Every entry in this file is a machine-learned estimate of what the listed functional would return, not a calculated or measured result. Some random noise has been added.

[ML-estimated HSE06] The binding energy of the added interstitial for germanium containing the F_i defect attached to a single GaV defect (remark: all defects neutral) is 1.79 eV.
The interstitial-to-cluster binding energy for the defect in silicon made by adding interstitial C to the GaV cluster (remark: all defects neutral), according to ML-estimated HSE06, is 6.0 eV.
System: a film of Mo(110) on TaN-ended ε-Fe2N-type Ta2N(11-21) with 8.8e14 H atoms per square centimetre at the interface (remark: not checked against measurements); functional: ML-estimated r2SCAN; relaxed film-substrate work of separation: 2.86 J/m2.
Based on ML-estimated HSE06, the pair binding energy (neutral charge states, negative if unbound) for In at a site normally held by Si in the first coordination shell of a single Ru atom replacing Si in SiGe is estimated at about 0.3 eV.
In this work, the binding energy (neutral pair relative to its separate neutral parts, positive if bound) for a vacancy on the O sublattice and Ta at an interstitial site in adjacent positions in the LaAlO3 (R-3c) lattice at the ML-estimated HSE06 level is 2.6 eV.
